According to ML-r2SCAN meta-GGA, RaTiO3 (Pmmn) (300 K) has an isotopically pure κ_ph of 4.7 W/m·K.